These calculated values have been blurred a little, so none is exact

BN, C on N moving with a neighbouring V_N with charge 0, zinc-blende by approximate r2SCAN → diffusion barrier (in all three dimensions) 6.85 eV